## NbSi$_2$/InAs(110) metal-semiconductor junction
ML-r2SCAN results
interface energy E$_{int}$: 1.50 J/m²

## As$_3$B$_4$O$_{16}$P (C222$_1$)
ML-r2SCAN results
hole effective mass m$_h$*: 5.8 m0

## CaO$_7$Pd$_3$ (Pmn2$_1$)
ML-r²SCAN+U results
heat of formation: -1.05 eV atom⁻¹

## CuReAg6Sn3Cl16 (P2), (001) surface
ML-r2SCAN results
ionization potential (IP): 5.58 eV

## TlMnCl3 (Pm-3m), (210) surface, from the bulk band edges
ML-r²SCAN+U results
ionization potential (IP): 6.89 eV

## amorphous Ge11As10Te70Se9
an ML model of a learned potential results
ρ: 5.33 g/cm^3

## strontium lanthanum gallate (SrLaGaO$_4$) (Cmcm), interstitial H (H$_\text{i}$)
an ML model of the study of a defect (r²SCAN, against HSE06's band edges) results
remark: further charges may be stable
ΔH$_f$ of the defect at E$_F$ = E$_{VBM}$ + E$_g$/2 in its most favorable growth limit: 0.77 eV

## Tm4In2RuO12 (R3m)
ML-HSE06 results
remark: 4f levels left out
estimated bandgap: 1.33 eV

## a-Al$_{28.6}$Ti$_8$Sr$_{3.2}$O$_{56.6}$N$_{3.6}$
ML-r2SCAN results
remark: a learned potential made the glass
low-frequency dielectric constant: 11.7

## γ-Li$_3$PO$_4$(100)/tetragonal Zr$_3$Ge(100)
ML-r²SCAN+rVV10 results
remark: this method failed a lab check
work of separation: 1.34 J/m²

## a-Sr$_{42.3}$Ti$_{3.8}$Zn$_{1.9}$O$_{51.9}$
ML-r²SCAN+rVV10 results
remark: a learned potential made the glass
ρ: 4.40 g/cm^3

## Na4Sr2Li2HgO6 (I4/mmm), neutral O vacancy, O-rich
ML-r2SCAN results
formation energy: 2.69 eV

## GaHf$_2$O$_{12}$P$_3$ (10$\bar{1}$4) surface (R$\bar{3}$c), from the bulk band edges
ML-r2SCAN results
ionization potential (IP): 6.80 eV

## a-Si$_{36.2}$Al$_4$O$_{22.7}$N$_{37.1}$
ML-r2SCAN results
remark: a learned potential made the glass
low-frequency dielectric constant: 7.21

## zinc metasilicate (ZnSiO$_3$) (C2/c), (110) surface
ML-r2SCAN results
surface energy γ: 0.90 J/m²

## Ge$_2$H$_2$Mn$_7$N$_7$V$_{11}$ (P3m1)
ML-r2SCAN results
heat of formation: -0.75 eV atom⁻¹

## GaSb$_{0.0625}$As$_{0.9375}$/Ga$_{0.5}$In$_{0.5}$P interface, coherently strained to (110)-oriented GaAs
ML-HSE06+SOC results
remark: this method failed a lab check
conduction band offset E$_c$(In$_{0.5}$Ga$_{0.5}$P) − E$_c$(GaAs$_{0.9375}$Sb$_{0.0625}$): 0.21 eV

## a-Te$_{28.5}$B$_{5.8}$O$_{65.7}$
ML-r²SCAN+rVV10 results
remark: a learned potential made the glass
ρ: 5.27 g/cm^3

## a-Si$_{22}$Mg$_{21.2}$O$_{39.7}$N$_{17}$
ML-r2SCAN results
remark: a learned potential made the glass
low-frequency dielectric constant: 8.5

## tungsten-lanthanum-cobalt metallic glass (88 at.% W, 9 at.% La and 3 at.% Co)
ML-r2SCAN results
remark: a learned potential made the glass; the modulus is about 15% above a fully relaxed glass's
elastic modulus (E): 153 GPa

## BaNpO$_5$Rb$_2$ (Immm)
ML-r2SCAN results
static dielectric constant: 13.3

## CIr (P2$_1$3), single Ir ↔ C site swap, charge: 0
ML-r2SCAN results
close anti-site pair energy: 4.23 eV

## zinc fluoride (ZnF$_2$) (P3$_1$21)
ML-r²SCAN0 results
static dielectric constant: 5.70

## As(0001) contact to 1L-PtTe$_2$
ML-r²SCAN+rVV10 with HSE06 band edges results
remark: this method failed a lab check
n-SBH: 0.44 eV

## cubic RuSi(110)/tetragonal WB(001)
ML-r²SCAN+rVV10 results
remark: this method failed a lab check
work of separation: 3.99 J/m²

## amorphous Sb74Y19Ti7 oxynitride with 28% N
ML-r2SCAN results
remark: a learned potential made the glass
estimated E$_{gap}$ (incl. tail states): 2.16 eV

## Ag$_2$BaSe$_2$ (Pnma)
ML-HSE06+D3 results
estimated bandgap: 1.48 eV

## AcAgMgP$_2$ (P3m1), native Mg interstitial (Mg$_\text{i}$), optimal growth conditions for forming the defect
ML-r²SCAN with HSE06 band edges results
remark: further charges may be stable
defect formation energy E^f for a mid-gap Fermi level: 2.13 eV

## amorphous P88H10O2 at 2.153 g/cm³
ML-r2SCAN results
remark: a learned potential made the glass
low-frequency dielectric constant: 13.2

## NbPb/ZrO$_2$ stack, interfacial oxygen 4.5 nm⁻²
ML-r2SCAN results
remark: a learned potential made the glass
unrelaxed interfacial separation energy per unit area: 2.24 J/m²

## B2 TbZn(100) on top of rhombohedral LaAlO$_3$(01$\bar{1}$2)
ML-r²SCAN+rVV10 with HSE06 band edges results
remark: this method failed a lab check; 4f levels left out
n-SBH: 1.59 eV

## zinc (Zn) (I4/mmm), dilute V dopant
ML-r2SCAN results
enthalpy of dissolution of the solute from its elemental form: 0.23 eV